Approximate values: calculated results with some random noise added.

For the C<sub>O</sub> defect in HfO<sub>2</sub> (Pca2<sub>1</sub>) (remark: the host may rearrange around C_O(+6); C_O(+6) may not be converged), the metastable transition level ε(+6/+5) measured down from the CBM expected from approximate HSE06 is 2.98 eV.
The metastable transition level ε(+2/+1) measured down from the CBM that approximate HSE06 assigns to the (P<sub>C</sub>–F<sub>i</sub>) defect complex in 4H-SiC (remark: P_C–F_i(+2) is lower with its parts further apart) is 2.13 eV.
The entry for interstitial H in Si2N2O (Cmc21) records the approximate HSE06 metastable donor ionization energy (+1/0) as 1.9 eV.
For the (Al<sub>B</sub>–N<sub>B</sub>) defect complex in hexagonal BN (remark: some electrons of Al_B–N_B(-2) may be the host's own; the host may rearrange around Al_B–N_B(-2)), the approximate HSE06 metastable transition level ε(−1/−2) measured down from the CBM is about 0.78 eV.
We consider Be on Al's site next to C on N's site in wurtzite AlN (P63mc), for which the approximate HSE06 metastable transition level ε(+3/+2) measured down from the CBM is 4.44 eV.
Applied to N on O's site next to interstitial H in HfSiO4 (I41/amd), approximate HSE06 gives the metastable transition level ε(+5/+4) measured down from the CBM as 6.44 eV.
